| Crystal | Symmetry | Functional | Result |
|---|---|---|---|
| Mn7 N10 Sr1 | Pc, no. 7 | ML-r²SCAN, quasi-harmonic to first order | r2SCAN-calculated average linear thermal expansivity at T = 300 K 6.8 ppm/°C |
| C6 Sc1 Ta5 | P-4m2, no. 115 | ML-r²SCAN | direction-averaged coefficient of linear thermal expansion (CLTE) at 300 K 6.0 ppm/°C |
| Se4 Ti3 | P6_3/m, no. 176 | ML-r²SCAN | direction-averaged coefficient of linear thermal expansion (CLTE) at 300 K 11.7 ppm/°C |
| B2 Cu2 La3 N3 | I4/mmm, no. 139 | ML-r²SCAN | direction-averaged coefficient of linear thermal expansion (CLTE) at 300 K 10.6 ppm/°C |
| ordered Cd0.5Mg0.5Se | Pna2_1, no. 33 | ML-r²SCAN+rVV10, quasi-harmonic to first order | r2SCAN-calculated average linear thermal expansivity at T = 300 K 4.6 ppm/°C |
| In1 Ni1 O6 P1 | P6_322, no. 182 | ML-r²SCAN, quasi-harmonic to first order | r2SCAN-calculated average linear thermal expansivity at T = 300 K 5.1 ppm/°C |
| Rh3 Sn1 | Pmmn, no. 59 | ML-r²SCAN | direction-averaged coefficient of linear thermal expansion (CLTE) at 300 K 10.4 ppm/°C |
| Hf2 Sn1 | I4/mcm, no. 140 | ML-r²SCAN | direction-averaged coefficient of linear thermal expansion (CLTE) at 300 K 8.2 ppm/°C |
| La2CrCuGe2 | P-6m2 | ML-r²SCAN, quasi-harmonic to first order | r2SCAN-calculated average linear thermal expansivity at T = 300 K 11.5 ppm/°C |
| Bi2 O9 Ti3 | P4_2nm, no. 102 | ML-r²SCAN, quasi-harmonic to first order | r2SCAN-calculated average linear thermal expansivity at T = 300 K 5.8 ppm/°C |
| Al1 Ge2 Sc1 | P4/mmm, no. 123 | ML-r²SCAN | direction-averaged coefficient of linear thermal expansion (CLTE) at 300 K 18.4 ppm/°C |
| RbCsLiFeF6 | F-43m | ML-r²SCAN, quasi-harmonic to first order | r2SCAN-calculated average linear thermal expansivity at T = 300 K 35.9 ppm/°C |
| Cu5 Sc4 Ti1 | P1, no. 1 | ML-r²SCAN | direction-averaged coefficient of linear thermal expansion (CLTE) at 300 K 12.4 ppm/°C |
| zircon-type tantalum orthoborate | - | ML-r²SCAN | direction-averaged coefficient of linear thermal expansion (CLTE) at 300 K 2.9 ppm/°C |
| Mg3Ti7B4C7N | R-3m | ML-r²SCAN, quasi-harmonic to first order | r2SCAN-calculated average linear thermal expansivity at T = 300 K 6.9 ppm/°C |
| Ag1 B4 O6 | R-3, no. 148 | ML-r²SCAN, quasi-harmonic to first order | r2SCAN-calculated average linear thermal expansivity at T = 300 K 9.0 ppm/°C |